Estimated by a model fitted to DFT

With ML-estimated HSE06, we obtain for Sr incorporated on the Ga sublattice complexed with Cu incorporated on the Ga sublattice (SrGa–CuGa) in zinc-blende gallium monoarsenide an association energy (positive = bound) for Fermi level at the valence band maximum of 0.56 eV.

Calculations on Hf on O's site next to interstitial H in monoclinic HfO2 [P21/c] with ML-HSE06 yield an association energy (positive = bound) for Fermi level at the host's own trapped hole's level of -1.03 eV.